# Learned estimates of DFT results (not first-principles results)

According to ML-r2SCAN+rVV10, Pm3PbN (Pm-3m) has a formation energy per atom of -1.13 eV per atom. At the ML-r2SCAN+rVV10 level, C10H13ScN3O6 (P-1) shows a formation energy per atom of -0.64 eV per atom. At the ML-r2SCAN level, SnNb2Te2 (P-3) shows a formation energy per atom of -0.35 eV per atom. At the ML-HSE06 level, FrMoO2F3 (Imma) shows a formation energy per atom of -2.50 eV per atom. According to ML-r2SCAN, K3Cu2RhF9 (P-3m1) has a formation energy per atom of -2.29 eV per atom. At the ML-r2SCAN+U level, Ni2HfO5 (P1) shows a formation energy per atom of -1.96 eV per atom. According to ML-r2SCAN, BaLa2H8 (Immm) has a formation energy per atom of -0.66 eV per atom. According to ML-HSE06+D3, Li2CuPTe4 (I-4) has a formation energy per atom of -0.38 eV per atom. At the ML-r2SCAN+rVV10 level, Te10AsIr5Pd2 (Fmm2) shows a formation energy per atom of -0.32 eV per atom. At the ML-r2SCAN level, Ba8Cu2As (Cm) shows a formation energy per atom of -0.24 eV per atom. At the ML-r2SCAN level, Li3CSO (Pbcn) shows a formation energy per atom of -1.34 eV per atom. At the ML-r2SCAN+rVV10 level, Sr3Sb5 (P-1) shows a formation energy per atom of -0.87 eV per atom. According to ML-r2SCAN, Bi2MgO (P63/mmc) has a formation energy per atom of -0.98 eV per atom. At the ML-r2SCAN level, ThMgAu (I4/mmm) shows a formation energy per atom of -0.56 eV per atom. At the ML-r2SCAN level, Y2ScPt3Al4 (Cmmm) shows a formation energy per atom of -1.07 eV per atom. At the ML-r2SCAN level, Zr3Cu (Pbam) shows a formation energy per atom of -0.04 eV per atom. According to ML-r2SCAN+U, Mn3FeBi16O20 (P-1) has a formation energy per atom of -1.23 eV per atom. At the ML-r2SCAN level, Y2NiGaSi5 (Amm2) shows a formation energy per atom of -0.56 eV per atom. At the ML-r2SCAN level, Ti3W8Al (R3m) shows a formation energy per atom of -0.06 eV per atom. At the ML-r2SCAN level, Y2HfAl3 (P6_3/mmc) shows a formation energy per atom of -0.45 eV per atom. According to ML-r2SCAN, Y24Sc7Si7Bi3C3 (Pm) has a formation energy per atom of -0.59 eV per atom. At the ML-r2SCAN level, TiPd2Zn8 (Immm) shows a formation energy per atom of -0.27 eV per atom. At the ML-r2SCAN+rVV10 level, AtPuBr6 (R-3) shows a formation energy per atom of -0.97 eV per atom. According to ML-r2SCAN, Ti2Ta4O15 (C2/c) has a formation energy per atom of -2.97 eV per atom. At the ML-r2SCAN level, Co3Si2GeMo9Au2 (Pnnm) shows a formation energy per atom of -0.09 eV per atom. At the ML-r2SCAN+rVV10 level, Ca9Sb2Te6 (P-31m) shows a formation energy per atom of -1.66 eV per atom. According to ML-HSE06, Ir3SrThO4Te (P4mm) has a formation energy per atom of -1.88 eV per atom. According to ML-r2SCANh, Be3(PO4)2 (C2/c) has a formation energy per atom of -2.75 eV per atom. At the ML-r2SCAN+rVV10 level, SrCu2Sn2 (I4/mmm) shows a formation energy per atom of -0.36 eV per atom. According to ML-r2SCAN, LaCuTaIr2 (Pnma) has a formation energy per atom of -0.58 eV per atom. According to ML-r2SCAN, Pr6N3Se4Cl (Pnma) has a formation energy per atom of -2.04 eV per atom. At the ML-r2SCAN level, LaMgInBi2 (Im-3) shows a formation energy per atom of -0.54 eV per atom.